# Approximate values from a learned model for materials that may not exist

[ML-r²SCAN] Ca₂O₃ [#148]: static dielectric constant = 9.0
[ML-r²SCAN and r²SCAN+rVV10] LiAgBi₂P₄Se₆S₆ [#6]: static dielectric constant = 19.0
[ML-r²SCAN] K₆BaCd₂Sb₃H₃ [#123]: static dielectric constant = 13.3
[ML-r²SCAN] Er₂InCu₆AgS₇ [#123]: static dielectric constant = 23.7
[ML-r²SCAN] Ni₂Tb₃Sb₃O₁₄ [#166]: static dielectric constant = 15.5
[ML-HSE] tetragonal yttrium digermanate: static dielectric constant = 10.8
[ML-r²SCAN and HSE06] Sr₂Ca₄Np₃Cu₆S₁₅ [#5]: static dielectric constant = 14.5
[ML-r²SCAN+U and HSE06] ordered Ta₁.₅Nb₀.₅S₃ [#182]: static dielectric constant = 14.4